{"compound": "BaSrLuNbO6", "space_group": "P222, no. 16", "method": "ML-r²SCAN", "estimated E_gap [eV]": 3.49}
{"compound": "Al6W11Te5Se6S17", "space_group": "P3, no. 143", "method": "ML-r²SCAN+rVV10", "estimated E_gap [eV]": 0.84}
{"compound": "Ba3Pt4Ge16", "space_group": "I4/mmm, no. 139", "method": "ML-r²SCAN+rVV10", "estimated E_gap [eV]": 0.00}
{"compound": "Na2IrH2F8", "space_group": "C2/m", "method": "ML-r²SCAN", "estimated E_gap [eV]": 0.70}
{"compound": "Nd6P5S", "space_group": "C2/m, no. 12", "method": "ML-r²SCAN", "remark": "4f levels left out", "estimated E_gap [eV]": 0.00}
{"compound": "RbF", "space_group": "Fm-3m, no. 225", "method": "ML-r²SCAN", "estimated E_gap [eV]": 6.48}
{"compound": "CuMnTe2", "space_group": "P-4m2, no. 115", "method": "ML-r²SCAN+rVV10", "estimated E_gap [eV]": 0.00}
{"compound": "YMgPdF6", "space_group": "C2/c, no. 15", "method": "ML-r²SCAN", "estimated E_gap [eV]": 1.22}